Estimates from a network trained on simulations for real and hypothetical materials (not simulated directly)

| crystal | symmetry | system | method | remark | result |
|---|---|---|---|---|---|
| RbF(100) (Fm-3m) on top of Ba2PCl(10-14) (R-3m) | - | - | ML-r2SCAN+rVV10 | this method failed a lab check | work of separation 0.45 J/m2 |
| P-3m1 Sb2Te(0001) on R-3m RbTmO2(0001) | - | - | ML-r2SCAN+rVV10 with HSE06 band edges | this method failed a lab check; 4f levels left out | E_c − E_F at the interface 4.41 eV |
| (110)-oriented half-Heusler LiMgAs surface | - | from the bulk band edges | ML-HSE | - | VBM depth below vacuum 4.91 eV |
| Y6TeO12 | R-3 | F on O's site | ML-HSE | further charges may be stable | (+/0) charge transition level above the VBM 3.63 eV |
| Fe-Co-Zn compound Fe4Co7Zn3 | R-3m, no. 166 | (0001) face | ML-r²SCAN | - | WF 4.47 eV |
| La26H26Br2O2As2 | P-1, no. 2 | - | ML-HSE | - | predicted energy band gap 0.00 eV |
| Ca2LaFeO6 (calcium lanthanum iron oxide) | Fm-3m, no. 225 | at 300 K | ML-r2SCAN+U | - | monoisotopic lattice thermal conductivity 2.67 W/(m K) |
| Ga | P6/mmm, no. 191 | isolated Al solute atom | ML-r²SCAN | - | dissolution energy from the elemental solute 0.29 eV |